Estimated by a model fitted to DFT

At the estimated hybrid DFT (HSE06) level, a $\mathrm{W_{In}}$-$\mathrm{Ba_{In}}$ pair in zinc blende InP (F-43m, no. 216) shows a pair binding energy ($\mathrm{Ba_{In}}^{1-}$ + $\mathrm{W_{In}}^{3+}$ ⇌ ($\mathrm{Ba_{In}}$-$\mathrm{W_{In}}$)$^{2+}$, positive = bound) of 1.01 eV.
At the ML-DFT (r2SCAN) level, silicon-vacancy-assisted migration of silicon-site vanadium in hexagonal SiC (P6$_3$mc, no. 186) (4H, 2- charge state) shows a migration barrier of 3.56 eV.
According to ML-hybrid DFT (HSE06), a $\mathrm{Li_{i}}$-$\mathrm{Li_{i}}$ pair in beta-Ga$_2$O$_3$ (C2/m, no. 12) has a pair binding energy (E$_F$ at the CBM, positive = bound) of -0.19 eV.
At the ML-hybrid DFT (HSE06) level, a $\mathrm{O_{i}}$-$\mathrm{Fe_{La}}$ pair in rhombohedral perovskite LaAlO$_3$ (remark: shallow levels aren't counted) shows an E(1−/3−) - E$_{VBM}$ of 3.2 eV.